Compound, Space group, Theory, Remark, Result
Sc3O, C2/m, ML-r2SCAN+D4, -, magnetic moment 0.001 μB per atom
Sc12Zn8Ga3Sn, No. 123, ML-r2SCAN, -, interband contribution to ε2 at 1.25 eV 25.3
Zn2P2S7, No. 5, ML-r2SCAN, -, square of the largest thickness-shear coupling factor k 0.5 %
amorphous Si58Ti26Al16 oxide, -, ML-r2SCAN with HSE06's shift, a learned potential made the glass; this method failed a lab check, refractive index at a wavelength of 633 nm 1.669
amorphous Al51Mo37W12 oxide, -, ML-r2SCAN with HSE06's shift, a learned potential made the glass; this method failed a lab check, refractive index at a wavelength of 633 nm 1.816
La2MnNi3Ge4, No. 115, ML-r2SCAN, -, single-crystal elastic constant C33 161 GPa
Zr2MgCu3Al2, No. 156, ML-r2SCAN, -, Young's modulus 172 GPa
SnAs2Se5, No. 1, ML-r2SCAN+rVV10, -, formation energy with SOC -0.17 eV/atom
ZrNb2Ge, No. 82, ML-r2SCAN, -, interband contribution to ε2 at 1.25 eV 37.6
La2Y2PtO8, No. 47, ML-r2SCAN+U+rVV10, -, volume per atom 14.0 Å³/atom
Nb3AsP6O24, No. 146, ML-r2SCAN, -, zero-point energy 91 meV/atom
Ba3TeSe2, No. 164, ML-r2SCAN+rVV10 shifted to the HSE06 gap, -, lowest photon energy with direct absorption coefficient α_dir ≥ 10 μm⁻¹ 3.09 eV